Compound	Space group	Theory	Result
KInCo6Ge2O15	R-3	ML-r2SCAN shifted to the HSE06 gap	ideal solar cell efficiency for a 0.5 μm thick absorber with direct absorption only 0.0 %
Pr2Ni2Ge	Immm	ML-r²SCAN	abs. cross section per particle volume (small sphere in water, 400–700 nm) 14.8 μm²/μm³